Au(111) on LaGaO3(100) (orthorhombic perovskite structure) by ML-r2SCAN+rVV10 with HSE06 band edges → ΦBn 2.56 eV
Mo(110) coating on LiF(110) by ML-r2SCAN+rVV10 with HSE06 band edges → ΦBn 5.43 eV
In(101) coating on PbF2(111) by ML-r2SCAN+rVV10 with HSE06 band edges → ΦBn 1.82 eV
Ir(001) coating on AlF3(11−20) by ML-r2SCAN+rVV10 with HSE06 band edges → ΦBn 2.74 eV
Ca(001) coating on YVO4(100) by ML-r2SCAN+rVV10 with HSE06 band edges → ΦBn 0.15 eV
Ru(0001) coating on NaTaO3(010) by ML-r2SCAN+rVV10 with HSE06 band edges → ΦBn 0.47 eV
Sb(0001) coating on CaTiO3(100) by ML-r2SCAN+rVV10 with HSE06 band edges → ΦBn 0.65 eV
Ag(111) on MgGa2O4(001) (spinel structure) by ML-r2SCAN+rVV10 with HSE06 band edges → ΦBn 1.55 eV
Al3Sc(111) coating on MgGa2O4(001) by ML-r2SCAN+rVV10 with HSE06 band edges → ΦBn 0.85 eV
CuZn(110) coating on ZnF2(100) by ML-r2SCAN+rVV10 with HSE06 band edges → ΦBn 1.31 eV
Ir(001) coating on PbF2(111) by ML-r2SCAN+rVV10 with HSE06 band edges → ΦBn 3.01 eV
Li(110) coating on MgF2(101) by ML-r2SCAN+rVV10 with HSE06 band edges → ΦBn 1.67 eV
Ce(111) coating on MgF2(100) by ML-r2SCAN+rVV10 with HSE06 band edges → ΦBn 1.87 eV
Al(001) on NaCl(110) (rock salt structure) by ML-r2SCAN+rVV10 with HSE06 band edges → ΦBn 2.66 eV
Rh(111) coating on 4H-type SiC(11−20) by ML-r2SCAN+rVV10 with HSE06 band edges → ΦBn 1.76 eV
Tl(0001) coating on LaInO3(010) by ML-r2SCAN+rVV10 with HSE06 band edges → ΦBn 1.70 eV